These calculated values have been blurred a little, so none is exact

approximate HSE06 hybrid DFT gives boron-site beryllium neighboring the nitrogen vacancy in hexagonal boron nitride a (-1/0) acceptor level above the valence band of 4.27 eV.